P63mc CdS(10-10) on F-43m InAs(110) was studied in ML-r2SCAN+rVV10 with HSE06 band edges, where its valence offset (film less substrate) equals -1.23 eV.
a film of BaO(100) on CuInS₂(110) was studied in ML-r2SCAN+rVV10 with HSE06 band edges, where its valence offset (film less substrate) equals -0.91 eV.
Within ML-r2SCAN+rVV10 with HSE06 band edges, a film of RhF₃(011̄2) on GeS(001) is found to have a valence offset (film less substrate) of -1.31 eV.
a film of LaSeF(0001) on RbDyS₂(0001) was studied in ML-r2SCAN+rVV10 with HSE06 band edges (remark: 4f levels left out), where its valence offset (film less substrate) equals -0.41 eV.
Within ML-r2SCAN+rVV10 with HSE06 band edges, a film of ferroelectric orthorhombic ZrO₂(100) on AlF₃(101̄4) is found to have a valence offset (film less substrate) of 3.06 eV.
a film of CdTe(110) on Ag₂SeO₄(011) was studied in ML-r2SCAN+rVV10 with HSE06 band edges, where its valence offset (film less substrate) equals 1.30 eV.
a film of AlInN₂(100) [wurtzite (11-20)] on PtAs₂(100) was studied in ML-r2SCAN+rVV10 with HSE06 band edges, where its valence offset (film less substrate) equals -1.58 eV.
a film of GeS(001) on SrTa₄O₁₁(101̄2) was studied in ML-r2SCAN+rVV10 with HSE06 band edges, where its valence offset (film less substrate) equals 2.97 eV.
a film of Ca₃SnO(110) on Si(110), lattice match 3 was studied in ML-r2SCAN+rVV10 with HSE06 band edges, where its valence offset (film less substrate) equals 0.80 eV.
a film of ZnSiAs₂(101) on CuGaS₂(101) was studied in ML-r2SCAN+rVV10 with HSE06 band edges, where its valence offset (film less substrate) equals 0.57 eV.
Fm-3m BaTe(100) on Fd-3m Si(100), fit 4 was studied in ML-r2SCAN+rVV10 with HSE06 band edges, where its valence offset (film less substrate) equals -1.01 eV.
a film of In₂O₃(100) on MgO(100) was studied in ML-r2SCAN+rVV10 with HSE06 band edges, where its valence offset (film less substrate) equals -0.31 eV.
Within ML-r2SCAN+rVV10 with HSE06 band edges, a film of Na₃As(0001) on orthorhombic BaTiO₃(100) is found to have a valence offset (film less substrate) of 3.06 eV.
a film of ScF₃(110) on AlAs(110) was studied in ML-r2SCAN+rVV10 with HSE06 band edges, where its valence offset (film less substrate) equals -6.14 eV.
Within ML-r2SCAN+rVV10 with HSE06 band edges, a film of CaZrO₃(010) on RbF(100) is found to have a valence offset (film less substrate) of 3.09 eV.
Within ML-r2SCAN+rVV10 with HSE06 band edges, a film of BaB₂Se₆(001) on SrCN₂(011̄2), lattice match 2 is found to have a valence offset (film less substrate) of -0.45 eV.
a film of Ag₂SO₄(111) on Si₂N₂O(110) was studied in ML-r2SCAN+rVV10 with HSE06 band edges, where its valence offset (film less substrate) equals 0.07 eV.
P42/mnm CoF2(110) on F-43m InSb(100) was studied in ML-r2SCAN+rVV10 with HSE06 band edges, where its valence offset (film less substrate) equals -2.73 eV.
a film of Th₃N₄(0001) on AlAs₂(110) [P4₂/mnm] was studied in ML-r2SCAN+rVV10 with HSE06 band edges, where its valence offset (film less substrate) equals -0.45 eV.
Within ML-r2SCAN+rVV10 with HSE06 band edges, P-4m2 HgCdTe2(100) [zincblende (110)] on Fd-3m MgRh2O4(110) is found to have a valence offset (film less substrate) of 0.73 eV.
Within ML-r2SCAN+rVV10 with HSE06 band edges, a film of Bi₂In₄S₉(001) on ScAlN₂(110) [wurtzite (10-10)] is found to have a valence offset (film less substrate) of 0.16 eV.
a film of SnSb₂Te₄(0001) on BAl₃N₄(010) [Cm] [wurtzite (11-20)] was studied in ML-r2SCAN+rVV10 with HSE06 band edges, where its valence offset (film less substrate) equals 1.65 eV.
a film of ZrCoBi(110) on CdZnTe₂(001) [zincblende (100)] was studied in ML-r2SCAN+rVV10 with HSE06 band edges, where its valence offset (film less substrate) equals 0.43 eV.
a film of K₂O(111) on cubic PbTiO₃(100) was studied in ML-r2SCAN+rVV10 with HSE06 band edges, where its valence offset (film less substrate) equals 1.04 eV.
Pnma CaTiO3(010) on Fm-3m Na2S(110), fit 2 was studied in ML-r2SCAN+rVV10 with HSE06 band edges, where its valence offset (film less substrate) equals -1.62 eV.
Within ML-r2SCAN+rVV10 with HSE06 band edges, a film of CdZnTe₂(112) [zincblende (110)] on BaSnO₃(100), lattice match 3 is found to have a valence offset (film less substrate) of 2.42 eV.
Within ML-r2SCAN+rVV10 with HSE06 band edges, a film of RbNdSe₂(0001) on rhombohedral InSe(0001) (remark: 4f levels left out) is found to have a valence offset (film less substrate) of 1.39 eV.
a film of K₂Se₃(010) on SiO₂(110) [I4̄2d] was studied in ML-r2SCAN+rVV10 with HSE06 band edges, where its valence offset (film less substrate) equals 3.95 eV.
Within ML-r2SCAN+rVV10 with HSE06 band edges, a film of CaSnF₆(011̄2) on InSe(0001) [P6₃/mmc] is found to have a valence offset (film less substrate) of -5.64 eV.
a film of Ba₂BiSbO₆(112̄0) on CuBS₂(110) was studied in ML-r2SCAN+rVV10 with HSE06 band edges, where its valence offset (film less substrate) equals -0.74 eV.
a film of hexagonal BN(0001) on FeF₂(101) was studied in ML-r2SCAN+rVV10 with HSE06 band edges, where its valence offset (film less substrate) equals -1.11 eV.
Within ML-r2SCAN+rVV10 with HSE06 band edges, a film of NaInSe₂(011̄2) on GaAs(100) is found to have a valence offset (film less substrate) of -1.30 eV.